Learned estimates of DFT results for real and hypothetical materials (not calculations):

ML-r2SCAN+rVV10 predicts that H₄₀Si₃₀N₂₀O₁₀ glass (ρ = 2.818 g/cm³) (remark: a learned potential made the glass) has a ΔE_form of -0.68 eV atom⁻¹.

ML-r2SCAN+rVV10 predicts that B₅₇Si₄₃ glass (ρ = 2.981 g/cm³) (remark: a learned potential made the glass) has a ΔE_form of 0.32 eV atom⁻¹.

ML-r2SCAN+rVV10 predicts that (SiO₂)₀.₅₅(BaO)₀.₄₅ glass (remark: a learned potential made the glass) has a ΔE_form of -3.18 eV atom⁻¹.

ML-r2SCAN+rVV10 predicts that Ag₃₇Ge₂₆Sb₁₈Se₁₉ glass (at.%) (remark: a learned potential made the glass) has a ΔE_form of 0.07 eV atom⁻¹.

ML-r2SCAN+rVV10 predicts that amorphous Ge28As16Se56 (remark: a learned potential made the glass) has a ΔE_form of -0.13 eV atom⁻¹.

ML-r2SCAN+rVV10 predicts that amorphous Hf55Ni45 oxide (remark: a learned potential made the glass) has a ΔE_form of -3.05 eV atom⁻¹.

ML-r2SCAN+rVV10 gives (HfO₂)₀.₆₅₉(ZrO₂)₀.₂₂₃(La₂O₃)₀.₀₈₄(Nb₂O₅)₀.₀₃₄ glass (remark: a learned potential made the glass) a ΔE_form of -3.68 eV atom⁻¹.

ML-r2SCAN+rVV10 gives (ZrO₂)₀.₇₁(ZnO)₀.₁₄(TeO₂)₀.₀₉(WO₃)₀.₀₆ glass (remark: a learned potential made the glass) a ΔE_form of -3.11 eV atom⁻¹.

ML-r2SCAN+rVV10 gives In₁₁Ge₁₄Te₃₅Se₄₀ glass (at.%) (remark: a learned potential made the glass) a ΔE_form of -0.16 eV atom⁻¹.

ML-r2SCAN+rVV10 predicts that (HfO₂)₀.₆₂(CaO)₀.₃₈ glass (remark: a learned potential made the glass) has a ΔE_form of -3.60 eV atom⁻¹.

ML-r2SCAN+rVV10 predicts that melt-quenched amorphous Hf₃₂Sr₂O₆₆ (remark: a learned potential made the glass) has a ΔE_form of -3.73 eV atom⁻¹.

ML-r2SCAN+rVV10 gives amorphous Ta72Hf28 oxide (remark: a learned potential made the glass) a ΔE_form of -3.21 eV atom⁻¹.

ML-r2SCAN+rVV10 gives (Ga₂O₃)₀.₅₃₈(TiO₂)₀.₄₆₂ glass (remark: a learned potential made the glass) a ΔE_form of -2.44 eV atom⁻¹.

ML-r2SCAN+rVV10 predicts that (SnO₂)₀.₇₀₉(Ga₂O₃)₀.₁₄₃(ZnO)₀.₁₄₉ glass (remark: a learned potential made the glass) has a ΔE_form of -1.79 eV atom⁻¹.

ML-r2SCAN+rVV10 predicts that amorphous P60W30Ge10 oxide (remark: a learned potential made the glass) has a ΔE_form of -2.17 eV atom⁻¹.

ML-r2SCAN+rVV10 predicts that amorphous B58Ca42 oxide (remark: a learned potential made the glass) has a ΔE_form of -2.94 eV atom⁻¹.